Sr9MgAsO10 (space group R3m) (for T = 300 K) was studied in ML-r2SCAN+U, where its lattice thermal conductivity in 100 nm grains equals 1.67 W/(m K).

Within ML-r2SCAN+rVV10 shifted to the HSE06 gap, LaAgTe2 (space group Pbcm) is found to have a birefringence at long wavelengths of 0.138.

CsLiUSe3 (space group Cmcm) was studied in ML-r2SCAN+rVV10, where its distance to the next conduction band of its spin equals 0.03 eV.

Within ML-r2SCAN+rVV10 shifted to the HSE06 gap, Li2DyErTe4 (space group C2/m) is found to have an efficiency of an ideal solar cell 0.5 μm thick by direct absorption of 7.7 %.

Within ML-DFT (r2SCAN), VFeC (space group P21/m) is found to have a lowest plasma frequency of 1.93 eV.

Within ML-DFT (r2SCAN), Ra3Zr15Mn6O26 (space group C2/c) is found to have a density of 6.93 g/cm³.

Ni4Bi2B2PtO12 (space group P-1) was studied in ML-r2SCAN+U, where its Young's modulus equals 151 GPa.

CrTi15N8 (space group Imm2) was studied in ML-DFT (r2SCAN), where its states at Fermi level equals 0.442 per eV per atom.

Within ML-DFT (r2SCAN), ThScGe4 (space group Amm2) is found to have a lowest plasma frequency of 2.23 eV.

Within ML-DFT (r2SCAN), WMoRuRh (space group Pmmm) is found to have a bulk over shear modulus of 2.09.

Sr3Pt2 (space group R-3) was studied in ML-DFT (r2SCAN), where its Young's modulus equals 51 GPa.

Within ML-DFT (r2SCAN), Na3VO3Se (space group R3) (at 300 K) is found to have a median speed (heat carriers) of 2.19 km/s.

NaVO3 (space group C2/m) was studied in ML-DFT (r2SCAN), where its reflectance below the gap equals 0.092.

Ni6SiCu2 (space group P-62m) was studied in ML-DFT (r2SCAN), where its lead of parallel spins over the best other order equals 2 meV per magnetic atom.

Within ML-r2SCAN+rVV10, titanium aluminum oxynitride glass (Al/(Ti+Al) = 0.45, N/(N+O) = 0.65) (remark: a learned potential made the glass) is found to have a mean bond length of 1.974 Å.

Within ML-DFT (r2SCAN), BaZn3ScYO7 (space group P63mc) is found to have a largest clamped film e31f of 1.12 C/m².

RuMo17S36 (space group Amm2) was studied in ML-vdW-DF3-opt2, where its net magnetic moment equals 0.000 μB per atom.

GeSbTe (space group Pnna) was studied in ML-r2SCAN and r2SCAN+rVV10, where its ionic permittivity equals 2.23.

Within ML-DFT (r2SCAN), TiCoPtAg (space group Imm2) is found to have a largest spin moment within a sphere of 1.63 μB.

La2Ag3Ga2 (space group C2/m) was studied in ML-DFT (r2SCAN), where its hydrostatic bulk modulus equals 66 GPa.

Within ML-hybrid DFT (HSE06), KLi2Th2AgTe6 (space group P4/nmm) is found to have an estimated least direct gap of 1.46 eV.

Within ML-DFT (r2SCAN), ZnIrGa (space group I212121) is found to have an interband ε2 (1.5 eV) of 21.3.

Within ML-DFT (r2SCAN), Sb2PtS (space group Cmcm) is found to have a wavelength (dip in reflectance) of 493 nm.

Within ML-DFT (r2SCAN), Sr3Co2As7 (space group Cmmm) is found to have a permittivity at 633 nm (ε2) of 16.1.